Estimates, from a fitted model

ML-estimated lattice constant a [angstroms]:
Ta₀.₉₄Si₀.₀₆N₀.₈₇ (Fm3̄m) is 5.60
Ti₄.₂₆₄Nb₀.₈Si₂.₄₆₄Cu₀.₄₇₂ (P6₃/mcm) is 7.6
Rb₃C₂Br₉ (P6₃/mmc) is 8.9
intermetallic NaIn₉Co₂ (P6/mmm) is 8.3
molybdenum tin boride Mo₅Sn₀.₅B₂.₅ (I4/mcm) is 6.9
intermetallic Yb₂(PdNi)₅ (P6/mmm) is 4.75
calcium tungsten molybdenum oxide CaW₀.₅₈Mo₀.₄₂O₄ (I4₁/a) is 5.28
Na3InO3 (P-3c1) is 8.6